{"formula": "Ir", "sg": "Fm-3m", "case": "dilute Ni solute", "xc": "ML-r2SCAN meta-GGA", "heat of solution from its element [eV]": 0.22}